Values estimated by a neural network for known or invented materials (not simulated directly):

compound & space group & functional & absorptive part of the interband relative permittivity at 2 eV \\
\hline
VHfOs2 & P4/mmm & ML-r2SCAN & 30.7 \\